# Output of a DFT surrogate for real and hypothetical materials

ML-HSE06 + SOC run on In0.4375Al0.125Ga0.4375P/AlAs interface, strained to GaSb (001) (remark: this method failed a lab check) finished: ΔEv (In0.4375Al0.125Ga0.4375P relative to AlAs) = 0.10 eV
ML-HSE06 + SOC run on In0.25Al0.5625Ga0.1875As0.3125Sb0.6875/Al0.625Ga0.375Sb on InAs(110) (remark: this method failed a lab check) finished: ΔEv (In0.25Al0.5625Ga0.1875As0.3125Sb0.6875 relative to Al0.625Ga0.375Sb) = -0.16 eV
ML-HSE06 + SOC run on Si0.21875Ge0.78125/Si on GaAs(110) (remark: this method failed a lab check) finished: ΔEv (Si0.21875Ge0.78125 relative to Si) = 0.45 eV
ML-HSE06 + SOC run on InPSb (Sb content 6.25%)/Al0.625Ga0.375As0.375P0.625 interface, strained to InP (001) (remark: this method failed a lab check) finished: ΔEv (InP0.9375Sb0.0625 relative to Al0.625Ga0.375As0.375P0.625) = 0.04 eV
ML-HSE06 + SOC run on GaSb/In0.4375Al0.4375Ga0.125Sb on InAs0.4375Sb0.5625(001) (remark: this method failed a lab check) finished: ΔEv (GaSb relative to In0.4375Al0.4375Ga0.125Sb) = 0.33 eV
ML-HSE06 + SOC run on In0.8125Ga0.1875As/AlSb on InAs(110) (remark: this method failed a lab check) finished: ΔEv (In0.8125Ga0.1875As relative to AlSb) = -0.23 eV
ML-HSE06 + SOC run on InAsSb (Sb content 6.25%)/In0.1875Al0.8125As0.125Sb0.875 interface, strained to Al0.875Ga0.125Sb (001) (remark: this method failed a lab check) finished: ΔEv (InAs0.9375Sb0.0625 relative to In0.1875Al0.8125As0.125Sb0.875) = -0.12 eV
ML-HSE06 + SOC run on MgZnO (Mg content 37.5%)/In0.0625Al0.8125Ga0.125N interface, strained to GaN (0001) (remark: this method failed a lab check) finished: ΔEv (Mg0.375Zn0.625O relative to In0.0625Al0.8125Ga0.125N) = 0.22 eV
ML-HSE06 + SOC run on GaAsSb (Sb content 81.25%)/ZnTe interface, strained to ZnTe (001) (remark: this method failed a lab check) finished: ΔEv (GaAs0.1875Sb0.8125 relative to ZnTe) = 0.68 eV
ML-HSE06 + SOC run on In0.6875Al0.3125As/InP on In0.625Al0.375As(001) (remark: this method failed a lab check) finished: ΔEv (In0.6875Al0.3125As relative to InP) = 0.27 eV
ML-HSE06 + SOC run on MgZnO (Mg content 18.75%)/CdZnO (Cd content 18.75%) interface, strained to Cd0.1875Zn0.8125O (10−10) (remark: this method failed a lab check) finished: ΔEv (Mg0.1875Zn0.8125O relative to Cd0.1875Zn0.8125O) = -0.17 eV
ML-HSE06 + SOC run on In0.5625Al0.125Ga0.3125As/In0.3125Al0.1875Ga0.5P interface, strained to InP (001) (remark: this method failed a lab check) finished: ΔEv (In0.5625Al0.125Ga0.3125As relative to In0.3125Al0.1875Ga0.5P) = 0.21 eV
ML-HSE06 + SOC run on In0.4375Ga0.5625Sb/In0.4375Al0.5625As on InP(110) (remark: this method failed a lab check) finished: ΔEv (In0.4375Ga0.5625Sb relative to In0.4375Al0.5625As) = 1.37 eV
ML-HSE06 + SOC run on Al0.0625Ga0.9375As0.625P0.375/Al0.375Ga0.625As0.25P0.75 interface, strained to AlAs0.625P0.375 (001) (remark: this method failed a lab check) finished: ΔEv (Al0.0625Ga0.9375As0.625P0.375 relative to Al0.375Ga0.625As0.25P0.75) = 0.31 eV
ML-HSE06 + SOC run on Zn0.9375Cd0.0625S0.1875Se0.8125/GaAsSb (Sb content 12.5%) interface, strained to AlAs0.9375Sb0.0625 (001) (remark: this method failed a lab check) finished: ΔEv (Zn0.9375Cd0.0625S0.1875Se0.8125 relative to GaAs0.875Sb0.125) = -1.12 eV
ML-HSE06 + SOC run on CdSSe (Se content 81.25%)/Hg0.0625Zn0.125Cd0.8125Se interface, strained to In0.77Ga0.23P (001) (remark: this method failed a lab check) finished: ΔEv (CdS0.1875Se0.8125 relative to Hg0.0625Zn0.125Cd0.8125Se) = -0.12 eV
ML-HSE06 + SOC run on In0.0625Al0.9375Sb/In0.875Ga0.125As on InP(001) (remark: this method failed a lab check) finished: ΔEv (In0.0625Al0.9375Sb relative to In0.875Ga0.125As) = 0.41 eV
ML-HSE06 + SOC run on In0.5Al0.4375Ga0.0625As/GaAs interface, strained to InP (001) (remark: this method failed a lab check) finished: ΔEv (In0.5Al0.4375Ga0.0625As relative to GaAs) = -0.41 eV
ML-HSE06 + SOC run on Ge0.9375Sn0.0625/AlAs0.8125Sb0.1875 on GaAs(001) (remark: this method failed a lab check) finished: ΔEv (Ge0.9375Sn0.0625 relative to AlAs0.8125Sb0.1875) = 0.98 eV
ML-HSE06 + SOC run on InAlAs (In content 75%)/InAlAs (In content 50%) interface, strained to In0.125Al0.875As (110) (remark: this method failed a lab check) finished: ΔEv (In0.75Al0.25As relative to In0.5Al0.5As) = 0.25 eV
ML-HSE06 + SOC run on In0.5Al0.5As/In0.8125Al0.1875P on GaAs(001) (remark: this method failed a lab check) finished: ΔEv (In0.5Al0.5As relative to In0.8125Al0.1875P) = 0.37 eV
ML-HSE06 + SOC run on Al0.125Ga0.875As0.8125P0.1875/Ge interface, strained to GaSb (001) (remark: this method failed a lab check) finished: ΔEv (Al0.125Ga0.875As0.8125P0.1875 relative to Ge) = -0.51 eV
ML-HSE06 + SOC run on InGaAs (In content 56.25%)/In0.3125Al0.6875As0.9375P0.0625 interface, strained to InAs (001) (remark: this method failed a lab check) finished: ΔEv (In0.5625Ga0.4375As relative to In0.3125Al0.6875As0.9375P0.0625) = 0.25 eV
ML-HSE06 + SOC run on InAlAs (In content 75%)/In0.4375Al0.5Ga0.0625As interface, strained to In0.82Al0.18As (001) (remark: this method failed a lab check) finished: ΔEv (In0.75Al0.25As relative to In0.4375Al0.5Ga0.0625As) = 0.03 eV